Calculated results with some random noise added

| Crystal | Space group | System | Functional | Remark | Result |
|---|---|---|---|---|---|
| monoclinic ZrO2 | P21/c, monoclinic | N dopant on an O site adjacent to a La dopant on a Zr site | approximate HSE06 | the host may rearrange around La_Zr–N_O(+4) | (4+/3+) CTL above the VBM 0.96 eV |
| monoclinic HfO2 | P21/c, monoclinic | missing O atom adjacent to an Al dopant on a Hf site | approximate HSE06 | - | binding energy (isolated defects minus complex) for neutral pair from neutral constituents 3.94 eV |